{"compound": "Ti3C4N8", "space_group": "P63/mmc", "method": "ML-r²SCAN", "room-temperature resistivity [μΩ cm]": 79}
{"compound": "Sn2Pd2Ba", "space_group": "Imm2", "method": "ML-PBEsol + spin-orbit coupling", "room-temperature resistivity [μΩ cm]": 39.0}